B3 MgTe, (1 1 1) face, from the bulk band edges by ML-hybrid DFT (HSE06) → E_vac − E_VBM 6.65 eV
BiScTe3 (P21/m), (0 0 1) face, from the bulk band edges by ML-hybrid DFT (HSE06) → E_vac − E_VBM 5.46 eV
Ti16V10PtO47 (Cm), (0 1 0) face, from the bulk band edges by ML-hybrid DFT (HSE06) → E_vac − E_VBM 5.44 eV
K2SrAsPO7 (P21/c), (0 0 1) face, from the bulk band edges by ML-DFT (r2SCAN) → E_vac − E_VBM 5.73 eV
MnPdF6 (R-3), (0001) face, from the bulk band edges by ML-hybrid DFT (HSE06) → E_vac − E_VBM 9.63 eV
Sr2MoO4 (Pbca), (001) surface, from the bulk band edges by ML-r2SCAN+U → E_vac − E_VBM 2.32 eV
Tl2Nb6VBr18 (R-3), (01-15) face, from the bulk band edges by ML-hybrid DFT (HSE06) → E_vac − E_VBM 5.08 eV
Li2PbSiO4 (P3121), (0001) surface, from the bulk band edges by ML-DFT (r2SCAN) → E_vac − E_VBM 5.43 eV